Calculated results with some random noise added

We ran approximate DFT-HSE06 on Ge on Al's site next to N on O's site in α-Al2O3 (R-3c) and found that its transition level below conduction band (+1/0) is 5.52 eV. We ran approximate DFT-HSE06 on an aluminum–nitrogen defect pair (Al_Ga–N_i) in wurtzite GaN and found that its transition level below conduction band (0/-1) is 0.82 eV.